Predictions of a model fitted to DFT for known or invented materials (not calculations):

crystal & symmetry & case & theory & result \\
\hline
ReNa5O6 (20-1) surface & C2/m & from the bulk band edges & ML-r2SCAN+U & VBM depth below vacuum 4.5 eV \\
Zr & Im-3m & Sn as a dilute alloying solute & ML-r2SCAN & solution enthalpy referenced to the pure solute element -1.4 eV \\